Estimated by a model fitted to DFT

Formula, Case, Functional, Result
bulk hexagonal BN, In-on-B substitution and the Mg-on-B substitution side by side, ML-predicted HSE06, binding energy in the neutral charge state 0.88 eV
c-In2O3, interstitial F next to interstitial O, ML-predicted HSE06, stabilization energy of the pair in F_i(0) + O_i(+1) → F_i–O_i(+1) 0.77 eV